| Formula | Functional | Remark | Hole barrier from the first layer into the second [eV] |
|---|---|---|---|
| PbGe0.75Ti0.25O3/PbGe0.5Ti0.5O3 heterojunction grown on La0.5Bi0.5AlO3(001) | an ML model of a dielectric-dependent hybrid + SOC | this method failed a lab check | -0.11 |
| NaNbO3/Pb0.5Ca0.5SnO3 heterojunction grown on PrScO3(001) | an ML model of a dielectric-dependent hybrid + SOC | this method failed a lab check | -0.53 |
| β-Al0.25In0.25Ga1.5O3/β-Ga0.75Al1.25O3 heterojunction grown on β-Al0.5Ga1.5O3(001) | an ML model of a dielectric-dependent hybrid + SOC | this method failed a lab check | 0.25 |
| SrSnO3/LaSc0.5Al0.5O3 heterojunction grown on K0.5Na0.5NbO3(001) | an ML model of a dielectric-dependent hybrid + SOC | this method failed a lab check | -0.72 |
| SrZrO3/Sr0.5Ba0.5ZrO3 heterojunction grown on BaTiO3(001) | an ML model of a dielectric-dependent hybrid + SOC | this method failed a lab check | -0.03 |
| PbSnO3/Ba0.5Pb0.5ZrO3 on Sr0.5Pb0.5HfO3(001) | an ML model of a dielectric-dependent hybrid + SOC | this method failed a lab check | -0.07 |
| KTaO3/YSc0.25In0.75O3 on Na0.5Ag0.5SbO3(001) | an ML model of a dielectric-dependent hybrid + SOC | this method failed a lab check | -0.26 |
| Bi0.5Y0.5ScO3/Sr0.5Ba0.5TiO3 heterojunction grown on LaScO3(001) | an ML model of a dielectric-dependent hybrid + SOC | this method failed a lab check | 0.44 |